Compound  Space group  Functional  Remark  Result
BaCu2V2O8  I-42d, #122  ML-r²SCAN  without LO-TO splitting  top zone-centre optical mode 910 cm^-1
Fm-3m ScAs(100) on Fm-3m CaS(100), fit 2  -  ML-r2SCAN+rVV10 with HSE06 band edges  this method failed a lab check  n-type barrier height 1.50 eV